Machine-learning estimates, not calculations

We ran estimated HSE06 on oxygen-site arsenic complexed with hafnium-site magnesium in monoclinic HfO₂ (P2₁/c, #14) and found that its complex binding energy for (As(O)-Mg(Hf))⁺¹ formed from As(O)⁺³ + Mg(Hf)⁻² (positive if bound) is 3.1 eV.
When zinc-site silver complexed with zinc-site manganese in B4 ZnO is calculated with estimated HSE06 (remark: shallow levels aren't counted), the transition level ε(+1/0) measured from the VBM is 0.78 eV.
When carbon-site arsenic complexed with silicon-site indium in 4H-SiC is calculated with ML-predicted HSE06, the complex binding energy for Fermi level at the conduction band minimum (positive if bound) is 0.34 eV.
When diffusion of interstitial antimony in rutile GeO₂ (5+ charge state) is calculated with surrogate r2SCAN, the migration barrier is 1.84 eV.
We ran estimated HSE06 on N on Ga's site next to W on Ga's site in wurtzite GaN (P63mc) (remark: shallow levels aren't counted) and found that its transition level ε(+1/0) measured from the VBM is 2.42 eV.
We ran ML-estimated HSE06 on Cu on Sn's site next to Nb on Sn's site in rutile SnO2 (P42/mnm) and found that its complex binding energy for (Cu(Sn)-Nb(Sn))⁻¹ formed from Cu(Sn)⁻² + Nb(Sn)⁺¹ (positive if bound) is 1.57 eV.
When nitrogen-site phosphorus complexed with a missing aluminum atom in wurtzite AlN (P6₃mc, #186) is calculated with ML-estimated HSE06, the complex binding energy for (P(N)-V(Al))⁺² formed from P(N)⁺¹ + V(Al)⁺¹ (positive if bound) is 5.14 eV.
We ran ML-predicted HSE06 on F on O's site next to K on Zr's site in HfZrO4 (Pc) (an ordered alloy) (remark: shallow levels aren't counted) and found that its transition level ε(+1/0) measured down from the CBM is 4.67 eV.
We ran surrogate HSE06 on boron-site scandium complexed with an oxygen interstitial in hexagonal BN (remark: shallow levels aren't counted) and found that its transition level ε(+1/0) measured from the VBM is 0.58 eV.
We ran ML-predicted HSE06 on Cu migration by the vacancy mechanism in In2O3 (Ia-3) (bixbyite, on In's site, paired with a vacancy of In, charge -4) and found that its migration barrier is 1.84 eV.
When silicon-site lanthanum complexed with nitrogen-site selenium in beta-Si₃N₄ (P6₃/m, #176) is calculated with ML-HSE06, the complex binding energy for (La(Si)-Se(N))⁺² formed from La(Si)⁺¹ + Se(N)⁺¹ (positive if bound) is 0.44 eV.
When gallium-site beryllium complexed with gallium-site sodium in CuAu-type In₀.₅Ga₀.₅As (an ordered alloy) is calculated with surrogate HSE06, the complex binding energy for (Be(Ga)-Na(Ga))⁻¹ formed from Be(Ga)⁻¹ + Na(Ga)⁰ (positive if bound) is 0.25 eV.
When diffusion of interstitial bromine in tetragonal SnO (1+ charge state) is calculated with surrogate HSE06, the migration barrier is 0.74 eV.
We ran ML-HSE06 on Au on Si's site next to Sn on Si's site in diamond cubic Si (Fd-3m) and found that its complex binding energy for (Au(Si)-Sn(Si))⁻¹ formed from Au(Si)⁻¹ + Sn(Si)⁰ (positive if bound) is 0.23 eV.
When Be on Zr's site next to interstitial K in monoclinic ZrO2 (P21/c) is calculated with surrogate HSE06, the complex binding energy for neutral pair from neutral constituents (positive if bound) is 5.03 eV.
We ran ML-HSE06 on a copper interstitial complexed with a lithium interstitial in alpha-quartz SiO₂ and found that its complex binding energy for (Cuᵢ-Liᵢ)⁻² formed from Cuᵢ⁻¹ + Liᵢ⁻¹ (positive if bound) is -0.05 eV.